Machine-learning estimates for real and hypothetical materials

| formula | symmetry | theory | result |
|---|---|---|---|
| triclinic AgVAs₂S₆ | P1, #1 | ML-r2SCAN+rVV10 and HSE06 | largest longitudinal g 102 mV m/N |
| Si4SbAs7Pt2 | P-4m2 | ML-r2SCAN+rVV10 | elastic constant (C12) 57 GPa |
| tetragonal Sr₂Au₂Sn | P4₂/mnm, #136 | ML-r²SCAN | reflectance (633 nm) 59.7 % |
| rhombohedral Hf₂RhAs₃ | R3̄m, #166 | ML-r²SCAN | interband ε2 (1.25 eV) 25.9 |